Crystal  Space group  Case  Functional  Result
FeAl3  Pm-3m  (221) surface  an ML model of the study of adsorption in HSE06+D4 (starting from r²SCAN+rVV10's structures)  adsorption energy of CO by HSE06+D4 -1.79 eV
Os₅SiSb₂ (001) surface  #140  -  ML-BEEF-vdW, on RPBE's structures  adsorption energy of H by BEEF-vdW -0.40 eV
MgV12NiPt8  P-1  (001) surface  ML-RPBE  adsorption energy of OH by RPBE -0.37 eV
Fe15GaPd4  P4/mmm  (115) surface  ML-DFT-r2SCAN  adsorption energy of CO by r2SCAN -1.78 eV
AlCr₂₆TaTi₈BaO₅ (001) surface  #107  -  ML-DFT-r2SCAN  adsorption energy of H by r2SCAN -0.39 eV
magnesium copper silicide Mg₂Cu₃Si  #194  (101̄2) surface plane  ML-RPBE  adsorption energy of CO by RPBE -0.69 eV
intermetallic Ni₂Bi₃ (112̄3) surface  #167  -  ML-DFT-r2SCAN  adsorption energy of CO by r2SCAN -1.39 eV
Ca4YTe5  I4/mmm  (105) surface  an ML model of the study of adsorption in HSE06 (starting from r²SCAN+rVV10's structures)  adsorption energy of CO by HSE06 -0.71 eV
Au₁₂Ti₂₈Si₂N₂₁ (001) surface  #2  -  an ML model of the study of adsorption in HSE06 (starting from r²SCAN's structures)  adsorption energy of F by HSE06 -0.55 eV
intermetallic Ba₃Au₈ (201̄) surface  #12  -  ML-DFT-r2SCAN  adsorption energy of O by r2SCAN 0.29 eV
strontium copper oxide Sr₄Cu₂O  #43  (331) surface plane  an ML model of the study of adsorption in HSE06+D4 (starting from r²SCAN's structures)  adsorption energy of S by HSE06+D4 -3.23 eV
NeP₂ (011̄2) surface  #164  -  an ML model of the study of adsorption in HSE06 (starting from r²SCAN+rVV10's structures)  adsorption energy of O by HSE06 1.05 eV
ZnAs₂Cl₂ (100) surface  #10  -  an ML model of the study of adsorption in HSE06+D4 (starting from r²SCAN's structures)  adsorption energy of CO by HSE06+D4 -0.18 eV
holmium osmium arsenide HoOs₂As₂  #70  (111) surface plane  ML-RPBE  adsorption energy of H by RPBE -0.59 eV
intermetallic CaMg₂Pt (010) surface  #63  -  ML-DFT-r2SCAN  adsorption energy of C by r2SCAN 3.14 eV
Al4Ge3  I-43d  (100) surface  ML-RPBE  adsorption energy of C by RPBE 2.87 eV